A fitted model's guesses for real and hypothetical materials (not first-principles results):

According to ML-r²SCAN+rVV10, R-3m KNdS2(0001) on P-3m1 MgBr2(0001) has a shortest nearest-neighbor distance across the interface of 3.45 angstrom.

According to ML-r²SCAN+rVV10, trigonal SiO$_2$(01$\bar{1}$1) on top of orthorhombic Te$_2$SO$_7$(010) has a shortest nearest-neighbor distance across the interface of 1.70 angstrom.

At the ML-r²SCAN+rVV10 level, tetragonal V$_8$N(110) on top of hexagonal MoN(10$\bar{1}$1), fit 2 shows a shortest nearest-neighbor distance across the interface of 1.94 angstrom.

At the ML-r²SCAN+rVV10 level, TiO$_2$(101) [P4$_2$/mnm] on top of orthorhombic MgSiN$_2$(010) shows a shortest nearest-neighbor distance across the interface of 1.71 angstrom.